Estimates, from a fitted model

Columns: ML-estimated Debye temperature [K]; ML-estimated bulk modulus [GPa]; ML-estimated thermal conductivity [W/(m K)]; ML-estimated Hill shear modulus [GPa]; ML-estimated melting temperature [kelvins]
La3Co0.378Ni1.512Sn7 = 245 76 12.2 35.3 1300
zinc indate = 431 168 12.4 62 2100
Cu4AuTi = 316 164 15.7 66 1400
Cr2Ga (Fd-3m) = 530 158 9.0 96 1500
In5Ni2 = 261 85 42.2 39.8 900
MgMn0.05GaFe0.95 = 351 82 8.1 42.8 1100
Tm0.38Al0.62MnSi = 497 122 4.89 84 1600
NiLuAs5 = 295 95 11.0 46.2 1200